Surrogate-model predictions

At the ML-estimated r²SCAN+rVV10 level, SiGe(110) [F-43m]/TbNiSb(110) [F-43m] shows a W_sep of 1.95 J m⁻².